Learned estimates of DFT results

We ran ML-r2SCAN+rVV10 with HSE06 band edges on a bcc Mo (100)/orthorhombic ScAlN₂ (100) [wurtzite (11-20)] stack (remark: this method failed a lab check) and found that its electron barrier is 1.64 eV.
We ran ML-r2SCAN+rVV10 with HSE06 band edges on a hexagonal TaB₂ (10-11)/trigonal CaMg₂N₂ (10-11) stack (remark: this method failed a lab check) and found that its electron barrier is 1.94 eV.